ScAlTiO5 (space group #62)
functional: ML-HSE
estimated band gap Eg: 5.01 eV

Mn2FeW4Cl8 (space group #156)
functional: ML-HSE
estimated band gap Eg: 1.73 eV

Hg6Al2O9 (space group #148)
functional: ML-HSE
estimated band gap Eg: 1.90 eV

Na2HF (space group #166)
functional: ML-HSE
estimated band gap Eg: 5.32 eV